{"compound": "Be2Sn2As3N", "space_group": "C2", "method": "ML-DFT (r2SCAN)", "maximum g33 over all directions [mV m/N]": 15}
{"compound": "MnSrSeO₆", "space_group": "#149", "method": "ML-r2SCAN+U and HSE06", "maximum g33 over all directions [mV m/N]": 16}
{"compound": "BiCa₂Sr₂AsO", "space_group": "#107", "method": "ML-r2SCAN+rVV10 and r2SCAN", "maximum g33 over all directions [mV m/N]": 39}
{"compound": "ScSrAsO", "space_group": "#186", "method": "ML-DFT (r2SCAN)", "maximum g33 over all directions [mV m/N]": 55}
{"compound": "Nb2FePtSn2", "space_group": "I-42d", "method": "ML-DFT (r2SCAN)", "maximum g33 over all directions [mV m/N]": 40}
{"compound": "Li₆O₄", "space_group": "#5", "method": "ML-DFT (r2SCAN)", "maximum g33 over all directions [mV m/N]": 47}
{"compound": "Rb₃LiO₄Ti", "space_group": "#215", "method": "ML-DFT (r2SCAN)", "maximum g33 over all directions [mV m/N]": 67}
{"compound": "Sn₂AsO₄Cl", "space_group": "#40", "method": "ML-DFT (r2SCAN)", "maximum g33 over all directions [mV m/N]": 116}
{"compound": "Mg₂Cs₃F₇", "space_group": "#5", "method": "ML-r2SCAN+U and HSE06", "maximum g33 over all directions [mV m/N]": 42}
{"compound": "ordered RbInSe₁.₅S₀.₅", "space_group": "#5", "method": "ML-r2SCAN+rVV10 and r2SCAN", "maximum g33 over all directions [mV m/N]": 105}
{"compound": "MgBaSe₄", "space_group": "#113", "method": "ML-r2SCAN+rVV10 and r2SCAN", "maximum g33 over all directions [mV m/N]": 37}
{"compound": "ZnIn2Se4", "space_group": "I-4", "method": "ML-r2SCAN+rVV10 and r2SCAN", "maximum g33 over all directions [mV m/N]": 50}
{"compound": "CdGaAsTe", "space_group": "C2", "method": "ML-DFT (r2SCAN)", "maximum g33 over all directions [mV m/N]": 13}
{"compound": "LaGeAsO6", "space_group": "P-6c2", "method": "ML-DFT (r2SCAN)", "maximum g33 over all directions [mV m/N]": 9}
{"compound": "La₃GdO₆", "space_group": "#5", "method": "ML-r2SCAN and HSE06", "maximum g33 over all directions [mV m/N]": 4}
{"compound": "TlSeF", "space_group": "P3m1", "method": "ML-r2SCAN+rVV10 and r2SCAN", "maximum g33 over all directions [mV m/N]": 268}
{"compound": "germanium(II) iodide", "space_group": "#186", "method": "ML-r2SCAN+rVV10 and r2SCAN", "maximum g33 over all directions [mV m/N]": 27}
{"compound": "CaSrMgAs2", "space_group": "Cmc21", "method": "ML-r2SCAN+rVV10 and r2SCAN", "maximum g33 over all directions [mV m/N]": 134}
{"compound": "ordered ZnSn₀.₅Si₀.₅Sb₂", "space_group": "#82", "method": "ML-DFT (r2SCAN)", "maximum g33 over all directions [mV m/N]": 9}
{"compound": "ordered CuIn₀.₅Al₀.₅Se₀.₅S₁.₅", "space_group": "#1", "method": "ML-DFT (r2SCAN)", "maximum g33 over all directions [mV m/N]": 34}
{"compound": "KZnSi₄AgO₁₀", "space_group": "#19", "method": "ML-DFT (r2SCAN)", "maximum g33 over all directions [mV m/N]": 23}
{"compound": "V₅Li₃O₁₄", "space_group": "#157", "method": "ML-DFT (r2SCAN)", "maximum g33 over all directions [mV m/N]": 151}
{"compound": "TaRe5Te8", "space_group": "P1", "method": "ML-DFT (r2SCAN)", "maximum g33 over all directions [mV m/N]": 28}